ML-r²SCAN+U predicts that CZn(PO4)2 (P-1) (300 K) has an isotopically pure lattice thermal conductivity of 2.19 W/(m·K).
ML-r²SCAN gives Na2AgAs (Cmcm) an isotopically pure average lattice thermal conductivity at 300 K (r2SCAN, BTE) of 1.56 W/(m·K).
ML-r²SCAN gives BaSrZr2O6 (Cmmm) an isotopically pure average lattice thermal conductivity at 300 K (r2SCAN, BTE) of 3.4 W/(m·K).
ML-r²SCAN gives Sr3MgGeN4 (Pnna) an isotopically pure average lattice thermal conductivity at 300 K (r2SCAN, BTE) of 3.8 W/(m·K).
ML-r²SCAN+rVV10 gives LaAsP4 (P21/m) an isotopically pure average lattice thermal conductivity at 300 K (r2SCAN, BTE) of 4.7 W/(m·K).
ML-r²SCAN+rVV10 predicts that YCuS2 (I-42d) has an isotopically pure average lattice thermal conductivity at 300 K (r2SCAN, BTE) of 1.19 W/(m·K).
ML-r²SCAN+U gives AlGa2Ni2BO8 (Imma) (300 K) an isotopically pure lattice thermal conductivity of 23.7 W/(m·K).
ML-r²SCAN+rVV10 gives Sc2Te2Se (Imm2) (temperature: 300) an isotopically pure average lattice thermal conductivity at 300 K (r2SCAN, BTE) of 5.0 W/(m·K).
ML-r²SCAN gives Ag2MgGeS4 (Pmn21) (300 K) an isotopically pure lattice thermal conductivity of 0.96 W/(m·K).
ML-r²SCAN gives C3H10Cl2N2O4 (P-1) an isotopically pure average lattice thermal conductivity at 300 K (r2SCAN, BTE) of 1.36 W/(m·K).
ML-r²SCAN+U gives VOF (P21) (at 300 K) an isotopically pure lattice thermal conductivity of 13.5 W/(m·K).
ML-r²SCAN+rVV10 predicts that Ba4PtS3 (Cmcm) has an isotopically pure average lattice thermal conductivity at 300 K (r2SCAN, BTE) of 2.90 W/(m·K).
ML-r²SCAN+rVV10 gives Hf2Bi4Te3Se7 (P1) (300 K) an isotopically pure lattice thermal conductivity of 1.44 W/(m·K).
ML-r²SCAN predicts that GeP (P63/mmc) (temperature: 300) has an isotopically pure average lattice thermal conductivity at 300 K (r2SCAN, BTE) of 60 W/(m·K).
ML-r²SCAN predicts that LiGe3SbSe5 (R3m) has an isotopically pure average lattice thermal conductivity at 300 K (r2SCAN, BTE) of 0.99 W/(m·K).
ML-r²SCAN gives Na2MnCl4 (Pbam) (300 K) an isotopically pure lattice thermal conductivity of 1.11 W/(m·K).
ML-r²SCAN+rVV10 predicts that HfTi2O3F6 (C2) (at 300 K) has an isotopically pure lattice thermal conductivity of 2.73 W/(m·K).
ML-r²SCAN+rVV10 predicts that TePb2S (Cmcm) (at 300 K) has an isotopically pure lattice thermal conductivity of 1.05 W/(m·K).
ML-r²SCAN predicts that RbB5C (P31) (300 K) has an isotopically pure lattice thermal conductivity of 36 W/(m·K).
ML-r²SCAN gives GaInAsP (R3m) (temperature: 300) an isotopically pure average lattice thermal conductivity at 300 K (r2SCAN, BTE) of 24.1 W/(m·K).
ML-r²SCAN+rVV10 predicts that WMoO2S2 (P-6m2) (temperature: 300) has an isotopically pure average lattice thermal conductivity at 300 K (r2SCAN, BTE) of 125 W/(m·K).
ML-r²SCAN+U gives Fe2MoO6 (P42/mnm) (300 K) an isotopically pure lattice thermal conductivity of 5.1 W/(m·K).
ML-r²SCAN predicts that LiLuTi2O6 (R3) (at 300 K) has an isotopically pure lattice thermal conductivity of 4.3 W/(m·K).
ML-r²SCAN gives NaBaAsS3 (P-3) (300 K) an isotopically pure lattice thermal conductivity of 0.74 W/(m·K).